Estimates, from a fitted model

compound | ML-estimated thermal conductivity [W/(m K)]
MgCaGeO$_{4}$ = 3.68
Na$_{6}$Sr$_{5}$Te$_{2}$Pt$_{3}$F$_{24}$ = 0.84
K$_{2}$Ba$_{2}$Ge$_{2}$O$_{7}$ = 1.39
CeHf$_{4}$P$_{12}$ = 3.90
PdFeSb = 11.0
KAgBr$_{2}$ = 0.67
CsMgSb = 2.25
Cd$_{0.03}$Zn$_{0.97}$Te = 7.5